Learned estimates of DFT results for known or invented materials (not first-principles results):

ML-r2SCAN+rVV10 predicts that the trigonal CaO₂H₂(0001)/rhombohedral Sb₂Te₃(0001) interface (remark: this method failed a lab check) has a work of separation of 0.22 J/m².

ML-r2SCAN+rVV10 predicts that the cubic ThO₂(111)/MoSi2-type OsAl₂(101) interface, coincidence cell 3 (remark: this method failed a lab check) has a work of separation of 1.45 J/m².